Machine-learning estimates, not calculations

ML-r²SCAN+rVV10 gives I4/mcm Ir3Si(101) on I4/mcm W5Si3(101) a work of separation W_sep of 4.89 J/m^2.
ML-r²SCAN+rVV10 gives a film of hexagonal BN (0001) on cubic InP (111)A a work of separation W_sep of 0.33 J/m^2.
ML-r²SCAN+rVV10 gives a film of hexagonal Hf (10-10) on cubic Ti2C (111) a work of separation W_sep of 4.41 J/m^2.
ML-r²SCAN+rVV10 predicts that a film of tetragonal CuAl2 (110) on spinel ZnCr2O4 (100) (remark: this method failed a lab check: work of separation) has a work of separation W_sep of 2.68 J/m^2.
ML-r²SCAN+rVV10 gives C2/m Hf2Te(001) on Fm-3m ScSb(100) a work of separation W_sep of 0.91 J/m^2.
ML-r²SCAN+rVV10 gives Pm-3m Pd3Sn(100) on C2/m PaOBr3(10-1) (remark: this method failed a lab check: work of separation) a work of separation W_sep of 0.66 J/m^2.
ML-r²SCAN+rVV10 gives a film of cubic Mo3Ga (111) on tetragonal ZnP2 (001) (remark: this method failed a lab check: work of separation) a work of separation W_sep of 2.67 J/m^2.
ML-r²SCAN+rVV10 predicts that a film of face-centered cubic Al (100) on FeB-type ZrGe (010) has a work of separation W_sep of 2.24 J/m^2.
ML-r²SCAN+rVV10 gives a film of rhombohedral Al2O3 (11-23) on orthorhombic CaSnO3 (010) a work of separation W_sep of 1.84 J/m^2.
ML-r²SCAN+rVV10 predicts that a film of monoclinic Cu2GeS3 (010) on trigonal CaI2 (0001) has a work of separation W_sep of 0.23 J/m^2.
ML-r²SCAN+rVV10 gives a film of cubic VH2 (110) on rhombohedral AlF3 (10-14) (remark: this method failed a lab check: work of separation) a work of separation W_sep of 0.84 J/m^2.
ML-r²SCAN+rVV10 predicts that a film of hexagonal CdS (10-10) on tetragonal Rb2HgO2 (001) has a work of separation W_sep of 0.28 J/m^2.